At the ML-r²SCAN level, tetragonal Sc2Ir5Ga (space group P4/mmm) shows a shear modulus of 112 GPa.
At the ML-r²SCAN level, rhombohedral SrMg2C2 (space group R-3m) shows a shear modulus of 34.4 GPa.
At the ML-r²SCAN level, monoclinic GaVO4 (gallium orthovanadate) (space group P21) shows an electronic permittivity of 2.85.
According to ML-HSE06, the point defect V_Al in grossite monocalcium dialuminate (remark: further charges may be stable) has a transition level above valence band (0/-1) of 1.50 eV.
According to ML-DD-RSH-CAM, the point defect H_i in tetragonal MgZrN2 (space group I41/amd) (remark: further charges may be stable) has a transition level above valence band (+1/0) of 1.74 eV.
According to ML-HSE06 + spin-orbit coupling, a GaAs/In0.875Al0.0625Ga0.0625P heterostructure, strained to GaAs (001) (remark: this method failed a lab check) has a hole barrier from the first layer into the second of 0.36 eV.
According to ML-r²SCAN+rVV10 with HSE06 band edges, I4/mcm AgAuF4(101) covered by Pm-3m HoTl(100) (remark: this method failed a lab check; 4f levels left out) has an electron barrier of 0.83 eV.
According to ML-r²SCAN+U, monoclinic strontium cobalt tungstate has a shear modulus of 63 GPa.